1. Ni3GaTe4 (R3m): ML-HSE06 predicted VBM–CBM gap 0.00 eV
2. C₆H₄ClIO₂S (P2₁/c): ML-HSE06 predicted VBM–CBM gap 3.82 eV
3. Sr₄Li₂₁SiSe₈S₆ (Pban): ML-HSE06 predicted VBM–CBM gap 1.76 eV
4. K₃SrNi₂F₉ (P3̄m1): ML-HSE06 predicted VBM–CBM gap 6.52 eV
5. Zr₂C₈SeSO₂₆ (C2/m): ML-HSE06 predicted VBM–CBM gap 4.11 eV
6. AlHf₇O₁₆ (P1): ML-HSE06 predicted VBM–CBM gap 1.45 eV
7. Hf₆V₃N₅ (Pmmm): ML-HSE06 predicted VBM–CBM gap 0.00 eV
8. Ba4Bi4Se11 (Pnnm): ML-HSE06 predicted VBM–CBM gap 1.38 eV
9. Fe₂Hg₂MoSe₁₀ (R3m): ML-DD-RSH-CAM with spin-orbit coupling predicted VBM–CBM gap 0.98 eV
10. OsSi2P4 (C2/m): ML-HSE06 predicted VBM–CBM gap 1.05 eV
11. Hg₃₆Rh₁₁S₁₈F (C2): ML-HSEsol predicted VBM–CBM gap 0.12 eV
12. Cs3NaMnBP4 (C2): ML-HSE06 predicted VBM–CBM gap 1.06 eV
13. CoCrO4 (Cmcm): ML-HSE06 predicted VBM–CBM gap 2.53 eV
14. Ba2AuO4 (Pnma): ML-HSE06 predicted VBM–CBM gap 1.08 eV
15. Y₂Hg₃Br₅Cl (C2/m): an ML model of an optimally tuned hybrid with spin-orbit coupling predicted VBM–CBM gap 2.97 eV
16. Ba₃Fe₄O₉ (R3̄m): ML-HSE06 predicted VBM–CBM gap 3.25 eV
17. LiV6Cu7 (C2/m): ML-HSE06 predicted VBM–CBM gap 0.00 eV
18. Ni₃MnSe₆ (R3): ML-HSE06 predicted VBM–CBM gap 0.00 eV
19. RbSIO6 (C2): ML-HSE06 predicted VBM–CBM gap 4.38 eV
20. Lu₃AlO₆ (Cmc2₁): ML-HSE06 predicted VBM–CBM gap 5.84 eV
21. Hf6ScCo2Ag3S18 (P1): ML-G0W0 with spin-orbit coupling predicted VBM–CBM gap 1.17 eV
22. TaTe5 (Cmcm): ML-HSE06 predicted VBM–CBM gap 0.00 eV
23. CaYAgTe₃ (P2₁/m): ML-HSE06 predicted VBM–CBM gap 1.11 eV
24. Mg₈Si₇BAs₁₆ (I4̄): ML-HSEsol predicted VBM–CBM gap 0.00 eV
25. NaMnVCl₆ (P3̄1c): ML-HSE06 predicted VBM–CBM gap 2.59 eV
26. Rb₄La₃Ti₄GaO₁₆ (I4̄2m): ML-G0W0 with spin-orbit coupling predicted VBM–CBM gap 4.16 eV
27. BaScF5 (C2/c): ML-HSE06 predicted VBM–CBM gap 8.86 eV
28. LuCuZnSe₃ (R3m): ML-HSE06 predicted VBM–CBM gap 2.06 eV
29. BBaO₂F₂ (Cc): ML-HSE06 predicted VBM–CBM gap 5.31 eV
30. K₈Rb₃Ta₂O₆H₉ (I4mm): ML-DD-RSH-CAM with spin-orbit coupling predicted VBM–CBM gap 6.02 eV
31. C₃H₇N₁₁O₂ (Cc): ML-GW (G0W0 from r²SCAN) predicted VBM–CBM gap 5.88 eV
32. CaNi₄Cu₈ (I4/mmm): ML-HSE06 predicted VBM–CBM gap 0.00 eV